Estimated by a model fitted to DFT

estimated HSE06 run on orthorhombic Hf1 O2 (space group Pca2_1), substitutional Cd impurity at the Hf site neighboring interstitial Ni (remark: shallow levels aren't counted) finished: Ec − ε(-1/-2) = 2.42 eV
ML-estimated HSE06 run on wurtzite GaN (space group P63mc), Al on Ga's site next to interstitial Ni (remark: shallow levels aren't counted) finished: Ec − ε(+1/0) = 1.37 eV